Surrogate-model predictions

Cd(0001) on Li2SiO3(100) (lithium metasilicate structure) by ML-r2SCAN+rVV10 (remark: this method failed a lab check: a work of adhesion's change between two substrates) => work of separation 0.3 J/m²
Mo3Al2C(110)/Nb3Al2C(110) stack by ML-r2SCAN+rVV10 => work of separation 5.08 J/m²
NiSb2(101)/Au(100) stack by ML-r2SCAN+rVV10 => work of separation 1.77 J/m²
TiAl3(001)/PtGe2(010) stack by ML-r2SCAN+rVV10 => work of separation 2.94 J/m²
Pd(111)/Ba2ZnSb2(010) stack by ML-r2SCAN+rVV10 (remark: this method failed a lab check: work of separation) => work of separation 2.07 J/m²
HfIr3(110)/SnO2(110) stack by ML-r2SCAN+rVV10 (remark: this method failed a lab check: work of separation) => work of separation 2.31 J/m²
Ru(0001)/YRh2(111) stack by ML-r2SCAN+rVV10 => work of separation 3.89 J/m²
Ga2Se3(010)/NaLuS2(10-14) stack by ML-r2SCAN+rVV10 => work of separation 0.64 J/m²